Machine-learning estimates, not calculations

Task: estimate the ML-predicted r2SCAN+rVV10 result for the HfW₂ (100)/LaGa₂ (0001) interface.
Answer: ideal work of separation 3.9 J/m2

Q: What does ML-predicted r2SCAN+rVV10 give for the TaGe₂ (101̄0)/VN (100) interface?
A: The ideal work of separation is 2.1 J/m2.

Q: What does ML-predicted r2SCAN+rVV10 give for the Cu (111)/K₂O (110) interface (remark: this method failed a lab check: work of separation)?
A: The ideal work of separation is 1 J/m2.

Q: What does ML-predicted r2SCAN+rVV10 give for the YNi₂ (111)/ScPd₃ (111) interface?
A: The ideal work of separation is 3.3 J/m2.

Task: estimate the ML-predicted r2SCAN+rVV10 result for the TiH₂ (101)/CdSiAs₂ (110) interface (remark: this method failed a lab check: work of separation).
Answer: ideal work of separation 1.2 J/m2

Task: estimate the ML-predicted r2SCAN+rVV10 result for a Ni (001) coating on YAlO₃ (010) (remark: this method failed a lab check: a work of adhesion's change between two substrates).
Answer: ideal work of separation 2.3 J/m2

Task: estimate the ML-predicted r2SCAN+rVV10 result for the Ti₂AlN (0001)/FeNi (001) interface.
Answer: ideal work of separation 5.1 J/m2

Task: estimate the ML-predicted r2SCAN+rVV10 result for the Hf₅Ge₃ (101̄0)/cubic GaN (110) interface (remark: this method failed a lab check: work of separation).
Answer: ideal work of separation 3.6 J/m2

Q: What does ML-predicted r2SCAN+rVV10 give for the RuO₂ (101)/MgV₂O₆ (001) interface (remark: this method failed a lab check: work of separation)?
A: The ideal work of separation is 1.4 J/m2.

Task: estimate the ML-predicted r2SCAN+rVV10 result for the CoGe (100)/rhombohedral Al₂O₃ (011̄2) interface (remark: this method failed a lab check: work of separation).
Answer: ideal work of separation 1 J/m2

Q: What does ML-predicted r2SCAN+rVV10 give for the Sr (101̄0)/Be (101̄0) interface?
A: The ideal work of separation is 2 J/m2.

Q: What does ML-predicted r2SCAN+rVV10 give for the PdSi (101)/Sc₂C (101̄0) interface?
A: The ideal work of separation is 2.2 J/m2.

Task: estimate the ML-predicted r2SCAN+rVV10 result for the Pt₂Si (100)/AuBr (001) interface (remark: this method failed a lab check: work of separation).
Answer: ideal work of separation 0.5 J/m2

Task: estimate the ML-predicted r2SCAN+rVV10 result for a NiAl (110) coating on Sr-terminated SrZrO₃ (101) (remark: this method failed a lab check: a work of adhesion's change between two substrates).
Answer: ideal work of separation 1.4 J/m2

Task: estimate the ML-predicted r2SCAN+rVV10 result for the LaPd₃ (111)/MoSe₂ (0001) interface (remark: this method failed a lab check: work of separation).
Answer: ideal work of separation 1 J/m2

Task: estimate the ML-predicted r2SCAN+rVV10 result for the Y₃Ge₄ (001)/SiO₂ (100) (P4₃2₁2) interface (remark: this method failed a lab check: work of separation).
Answer: ideal work of separation 2.7 J/m2